Estimates from a network trained on simulations for known or invented materials.

Task: estimate the ML-DFT-HSE06 result for P(Se) in Se (P3_121) (remark: further charges may be stable).
Answer: (0/-1) CTL below the CBM 1.0 eV

Q: What does ML-r2SCAN with HSE06 band edges give for N(O) in Sr3CaO4 (Cmmm) (remark: further charges may be stable)?
A: The (0/-1) CTL below the CBM is 2.3 eV.

Q: What does ML-DFT-HSE06 give for Cr on Nb's site in Nb2O5 (C2/c) (remark: further charges may be stable)?
A: The (0/-1) CTL below the CBM is 2.1 eV.

Task: estimate the ML-DD-RSH-CAM result for H(i) in LiNbO3 (R3c) (remark: further charges may be stable).
Answer: (0/-1) CTL below the CBM 0.8 eV